Calculated results with some random noise added

hexagonal GaN, Li-Mn pair (Li<sub>Ga</sub>–Mn<sub>Ga</sub>) / approximate HSE06 / binding energy (positive if they attract) (Li_Ga(0) + Mn_Ga(+1) → Li_Ga–Mn_Ga(+1)): 1.19 eV